Surrogate-model predictions

* HfZrO4 (space group Pc), substitutional In on the Zr sublattice paired with Si on the Hf site, an ordered alloy: ML-HSE06 E_B (neutral) 0.79 eV
* tungstenite (WS2) (space group P63/mmc), Fe_W-Mo_W pair: ML-estimated HSE06 (remark: shallow levels aren't counted) ε(0/-2) above the valence band maximum 0.97 eV
* c-Si, P_Si-Si_i complex: ML-HSE06 binding energy (positive if they attract) (P_Si(+1) + Si_i(-1) → P_Si–Si_i(0)) 1.2 eV
* monoclinic HfO2, Ag_Hf substitution paired with an Ag_Hf substitution: ML-predicted HSE06 binding energy of the -1 complex 0.92 eV
* hexagonal La2O3, single Ca atom replacing La as a nearest neighbour of interstitial H: ML-estimated HSE06 (remark: shallow levels aren't counted) transition level above valence band (0/-2) 3.56 eV
* alpha-quartz SiO2, nearest-neighbour pair of Al substituting for Si and C at an interstitial site: surrogate HSE06 (remark: shallow levels aren't counted) transition level above valence band (+1/0) 3.49 eV
* beta-Ga2O3 (space group C2/m), complex of a single Ba atom replacing Ga and Zr substituting for Ga at nearest-neighbour separation: estimated HSE06 pair binding energy at total charge +2 -0.04 eV
* antiferrodistortive SrTiO3, Cd on Ti's site next to Na on Ti's site: estimated HSE06 (remark: shallow levels aren't counted) thermodynamic charge transition level (0/-1) from the valence band 0.46 eV
* diamond, C-site Fe with an adjacent C vacancy in charge state 0: surrogate r2SCAN diffusion barrier 7.92 eV
* c-BN, F_N-Mn_B complex: ML-HSE06 binding energy associated with F_N(+2) + Mn_B(-1) → F_N–Mn_B(+1) 3.36 eV
* zinc-blende CdTe (space group F-43m), Sn_Cd substitution next to tungsten substituting for cadmium: ML-predicted HSE06 defect-pair binding energy for Sn_Cd(0) + W_Cd(+1) → Sn_Cd–W_Cd(+1) 0.22 eV
* wurtzite AlN, As-on-N substitution and Hf substituting for Al on neighbouring sites: estimated HSE06 energy released by the reaction As_N(0) + Hf_Al(+1) → As_N–Hf_Al(+1) 0.06 eV